Surrogate-model predictions

TaN(100) [Fm3̄m] on TiRu(110) [Pm3̄m]; ML-r2SCAN+rVV10; work of separation: 3.47 J/m²
K₂S(110) [Fm3̄m] on Cu₃NbS₄(100) [P4̄3m]; ML-r2SCAN+rVV10; work of separation: 0.95 J/m²
DyH₂(111) [Fm3̄m] on MnPS₃(001) [C2/m]; ML-r2SCAN+rVV10 (remark: this method failed a lab check: work of separation); work of separation: 1.25 J/m²
Ir₃Ge₇(110) [Im3̄m] on BaTiO₃(210) [P4mm]; ML-r2SCAN+rVV10 (remark: this method failed a lab check: work of separation); work of separation: 1.21 J/m²
P-3m1 MgO2H2(0001) on C2/m Ga4GeO8(20-1); ML-r2SCAN+rVV10; work of separation: 0.55 J/m²
Ba₃SiO₅(112) [I4/mcm] on BaNb₂O₆(010) [C222₁]; ML-r2SCAN+rVV10; work of separation: 0.69 J/m²
R-3m B13C2(01-12) on P63/mcm Hf5Si3(10-10); ML-r2SCAN+rVV10; work of separation: 4.81 J/m²
Fm-3m K2SnCl6(110) on Fm-3m Tl2PtCl6(110); ML-r2SCAN+rVV10; work of separation: 0.41 J/m²